## monolayer BiOCl in contact with RuO2(110)
ML-r²SCAN+rVV10 with HSE06 band edges results
remark: this method failed a lab check
n-type SBH: 0.5 eV